Estimates for ideal, clean interfaces

Compound, Theory, Remark, Work of separation [J/m²]
tetragonal Co2B(101)/orthorhombic Ti6Ge5(110) interface, surrogate r2SCAN+rVV10, -, 3.86
I4/mmm Y2BiO2(001) on F-43m ZnS(110), surrogate r2SCAN+rVV10, this method failed a lab check: work of separation, 1.56